A fitted model's guesses for known or invented materials

Q: What does ML-r²SCAN give for YC2 on α-Ga2O3(0001)?
A: The interfacial energy is -3.34 J m⁻².